Within ML-DFT-HSE06, S-site N in Mg2ZnS3 in Cc, no. 9 (remark: further charges may be stable) is found to have an acceptor ionization energy (0/-1) of 0.97 eV.
Si on As's site in ZnAs2O4 in P21/c was studied in ML-r2SCAN+rVV10 with HSE06 band edges (remark: further charges may be stable), where its acceptor ionization energy (0/-1) equals 2.67 eV.
Within ML-DFT-HSE06, the O self-interstitial in Ca5V4O15 in P1, no. 1 (remark: further charges may be stable) is found to have an acceptor ionization energy (0/-1) of 2.30 eV.
Within ML-r2SCAN+rVV10 with HSE06 band edges, the O self-interstitial in Ce(NH3)CO3 in Pna21, no. 33 (remark: further charges may be stable) is found to have an acceptor ionization energy (0/-1) of 1.96 eV.
Si-site Ag in alpha-Al4SiC4 was studied in ML-DFT-HSE06 (remark: further charges may be stable), where its acceptor ionization energy (0/-1) equals 0.55 eV.
Ca-site Li in Ca3Al2As4 in C2/c, no. 15 was studied in ML-r2SCAN with HSE06 band edges (remark: further charges may be stable), where its acceptor ionization energy (0/-1) equals 0.00 eV.
O-site N in rocksalt MgO was studied in ML-PBE0 (remark: further charges may be stable), where its acceptor ionization energy (0/-1) equals 2.93 eV.
Li on Sr's site in SrF2 in Pnma was studied in ML-DFT-HSE06 (remark: further charges may be stable), where its acceptor ionization energy (0/-1) equals 1.15 eV.
Within ML-r2SCAN with HSE06 band edges, O-site N in KErO2 in R-3m, no. 166 (remark: further charges may be stable; 4f levels left out) is found to have an acceptor ionization energy (0/-1) of 2.52 eV.
Within ML-DD-RSH-CAM, a Cd-on-Bi antisite in CdBiF5 in C2/c, no. 15 (remark: further charges may be stable) is found to have an acceptor ionization energy (0/-1) of 2.49 eV.
Within ML-DFT-HSE06, Dy-site In in Dy(IO3)3 in P21/c, no. 14 (remark: further charges may be stable; 4f levels left out) is found to have an acceptor ionization energy (0/-1) of 3.53 eV.
P-site Si in BaW2O4(PO4)2 in P21/c, no. 14 was studied in ML-r2SCAN with HSE06 band edges (remark: further charges may be stable), where its acceptor ionization energy (0/-1) equals 1.42 eV.
Within ML-DD-RSH-CAM, Cu-site Sc in KCuS in Pnma, no. 62 (remark: further charges may be stable) is found to have an acceptor ionization energy (0/-1) of 4.08 eV.
Hf-site Nb in Sr6CaHf(BO3)6 in R-3, no. 148 was studied in ML-DFT-HSE06 (remark: further charges may be stable), where its acceptor ionization energy (0/-1) equals 4.25 eV.
Within ML-r2SCAN+rVV10 with HSE06 band edges, Mg on Bi's site in Al2CrBi4S10 in Pmm2 (remark: further charges may be stable) is found to have an acceptor ionization energy (0/-1) of 0.35 eV.
Within ML-DD-RSH-CAM, Mg on Sm's site in SrSm2O4 in Fd-3m (remark: further charges may be stable; 4f levels left out) is found to have an acceptor ionization energy (0/-1) of 2.18 eV.
Within ML-r2SCAN+rVV10 with HSE06 band edges, Te-site N in HfCu4Si3Te7S3 in Cmc21, no. 36 (remark: further charges may be stable) is found to have an acceptor ionization energy (0/-1) of 0.08 eV.
Within ML-DD-RSH-CAM, a Li-on-Sc antisite in LiScSe2 in R-3m, no. 166 (remark: further charges may be stable) is found to have an acceptor ionization energy (0/-1) of 0.17 eV.
Te-site N in BaSc2Te4 in Pnma, no. 62 was studied in ML-DFT-HSE06 (remark: further charges may be stable), where its acceptor ionization energy (0/-1) equals 0.02 eV.
Se-site P in In6Se7 in P21/m, no. 11 was studied in ML-DFT-HSE06 (remark: further charges may be stable), where its acceptor ionization energy (0/-1) equals 0.00 eV.
Al-site vanadium in CuAlSe2 in P-4m2, no. 115 was studied in ML-DFT-HSE06 (remark: further charges may be stable), where its acceptor ionization energy (0/-1) equals 1.29 eV.
Within ML-DFT-HSE06, a Mo vacancy in Cd3MoN4 in Pmn21, no. 31 (remark: further charges may be stable) is found to have an acceptor ionization energy (0/-1) of 2.18 eV.
Within ML-r2SCAN with HSE06 band edges, N on O's site in YBSe3O12 in C2/c (remark: further charges may be stable) is found to have an acceptor ionization energy (0/-1) of 3.17 eV.
Within ML-DFT-HSE06, Sb-site Sn in Ca5Ga2Sb6 in Pbam, no. 55 (remark: further charges may be stable) is found to have an acceptor ionization energy (0/-1) of 0.14 eV.